Estimates, from a fitted model

# ML-estimated mean atomic volume [Å³]; ML-estimated heat of formation [eV/atom]; ML-estimated compression modulus [GPa]
AgCoSe2 = 18.99, -0.29, 73
C13CsF7H4IO2 = 13.67, -0.69, 9.1
Cd2Ag3MoO6 = 14.46, -1.09, 96
TeAuCl8 = 28.5, -0.48, 10.3
Ag3Ni3Zn2P5O19 = 11.28, -1.94, 98
Cu3O = 12.55, -0.35, 110
Re2Co4BaO12 = 12.59, -1.76, 93
LiLaCaTe3 = 30.9, -1.65, 35.1